ML estimates for known or invented materials (not calculations).

With ML-r2SCAN with HSE06 band edges, we obtain for Ni2In/SiGe(110) (remark: this method failed a lab check) an electron barrier of 0.70 eV. With ML-r2SCAN with HSE06 band edges, we obtain for ScNiGa2/InAs(110) (remark: this method failed a lab check) an electron barrier of -0.58 eV. Calculations on W5Si3 on InGaP2(001) with ML-r2SCAN with HSE06 band edges (remark: this method failed a lab check) yield an electron barrier of 0.83 eV. With ML-r2SCAN with HSE06 band edges, we obtain for YS/N-terminated diamond(001) (remark: this method failed a lab check) an electron barrier of 3.57 eV. Calculations on Ag3Sn/InAs(001) with ML-r2SCAN with HSE06 band edges (remark: this method failed a lab check) yield an electron barrier of -0.36 eV. With ML-r2SCAN with HSE06 band edges, we obtain for ErGa3/SiGe(110) (remark: this method failed a lab check; 4f levels left out) an electron barrier of 0.67 eV. With ML-r2SCAN with HSE06 band edges, we obtain for MoN/Ge(111) (remark: this method failed a lab check) an electron barrier of 0.61 eV. With ML-r2SCAN with HSE06 band edges, we obtain for ZrGa2/diamond(001) (remark: this method failed a lab check) an electron barrier of 3.93 eV.